Estimates, from a fitted model

For each compound: ML-estimated C44 [GPa]; ML-estimated thermal conductivity λ [W/(m K)]; ML-estimated incompressibility [GPa]; ML-estimated Debye temperature [kelvin]; ML-estimated enthalpy of formation from the elements [eV per atom]
CrK2As2O7 | 17.2, 2.07, 50, 350, -1.94
Co0.4Fe0.6S | 38.1, 3.65, 74, 320, -0.53
NbBr | 18.5, 4.11, 38, 190, -0.70
Yb3C4 | 37.4, 7.3, 110, 310, -0.37
CuTl2K3Cl11 | 6.0, 0.68, 15, 140, -1.34
Nb2BaCd3O9 | 47.0, 1.48, 130, 370, -2.38
La2VO4 | 63, 3.39, 130, 410, -3.37
Rb2.5Cs0.5Si | 3.16, 0.59, 9, 110, -0.04
CoB2O4 | 109, 10.0, 200, 810, -2.35
Os0.65Cu0.35 | 137, 49.5, 270, 380, 0.15